crystal; space group; case; method; remark; result
orthorhombic HCl (hydrogen chloride); Cmcm; -; ML-r2SCAN+rVV10; -; c-axis electron effective mass 0.5 m₀
PdS2; P-3m1; -; ML-optB86b-vdW; -; theoretical density 5.3 g/cm3
Na2AgPt3Se3; C2/m; -; ML-r2SCAN; -; crystal binding energy relative to isolated atoms 3.8 eV/atom
triclinic C13H10F2O3S; P-1; -; ML-r2SCAN+rVV10; -; conduction-band density-of-states effective mass 8 m₀
monoclinic Na2ZrO3 (sodium zirconate); C2/m; -; ML-r2SCAN; -; ν of the strongest IR band 313 cm-1
monoclinic Ba2SiS8O28; P21/c; temp. 300 K; ML-r2SCAN; -; lattice thermal conductivity κl in the c direction 0.7 W m-1 K-1
glassy Se0.35Te0.29Hf0.18As0.18; -; -; ML-r2SCAN+rVV10; a learned potential made the glass; average coordination number Z 3
monoclinic Li2CoGe2; C2/m; -; ML-r2SCAN; -; stiffness matrix element C13 31 GPa
orthorhombic Ba2TiO4 (barium orthotitanate); Pnma; -; ML-r2SCAN+rVV10; -; highest LO phonon frequency at Γ 828 cm-1
melt-quenched amorphous Fe0.7B0.11Cr0.11Nb0.08; -; -; ML-r2SCAN; a learned potential made the glass; average coordination number Z 12
hexagonal Sc3Mo2Pb2B8; P-6m2; -; ML-r2SCAN; -; theoretical density 7.4 g/cm3
W4Zr7Pt; P-1; -; ML-r2SCAN; -; total magnetic moment per atom 0.00 μB per atom
monoclinic Mg3Si4Ni3Ge2O18; P21/c; -; ML-HSE06; -; below-gap reflectance 0.07
orthorhombic In3PtO7; Cmcm; -; ML-r2SCAN; -; maximum ρλ over the transport axes 127 ×10⁻¹⁶ Ω m²
triclinic K2Rb3VZn13S18; P-1; -; ML-r2SCAN shifted to the HSE06 gap; -; direct-transition absorption onset at α = 10 × 10⁴ cm⁻¹ 2.8 eV
tetragonal Ca5Cu2O8; I4/mmm; -; ML-r2SCAN; -; vibrational free energy F_vib at T = 100 K 59 meV atom⁻¹